Surrogate-model predictions

YSi(001) on SnO2(100)
functional: estimated r2SCAN+rVV10
remark: this method failed a lab check: work of separation
W_sep: 2.04 J/m^2

Hf(0001) deposited on C-terminated WC(0001)
functional: estimated r2SCAN+rVV10
remark: this method has passed no lab check, and failed one on pairs that react
W_sep: 8.07 J/m^2

P63/mmc K3P(10-10) on Fddd Ag2SO4(001)
functional: estimated r2SCAN+rVV10
W_sep: 0.87 J/m^2

Os(0001) on Ta2O5(111) (B-type pentoxide structure)
functional: estimated r2SCAN+rVV10
remark: this method failed a lab check: a work of adhesion's change between two substrates
W_sep: 1.53 J/m^2